# Values estimated by a neural network for real and hypothetical materials

crystal  space group  method  plasma frequency ωp [eV]
Al3Fe4Ga  P4/mmm, tetragonal  ML-r²SCAN  2.84
As2CuTi  P4/nmm, tetragonal  ML-r²SCAN  4.08
Ga8MnMo  Pm-3m, cubic  ML-r²SCAN  2.61
Ti4Ru5Al  Pmmm  ML-r²SCAN  4.01